Values estimated by a neural network for real and hypothetical materials

[ML-r²SCAN+rVV10] a-Ta–Hf–Si–O (24 at.% Ta, 2.6 at.% Hf, 2.6 at.% Si and 70.7 at.% O) (remark: a learned potential made the glass): mass per unit volume = 7.16 g/cm³
[ML-r²SCAN+rVV10] amorphous Si81B19 oxynitride with 25% N (remark: a learned potential made the glass): mass per unit volume = 2.33 g/cm³